According to ML-r2SCAN+rVV10, NaAg3HfS4 in #215 has an electron effective mass m* of 0.3 m_0.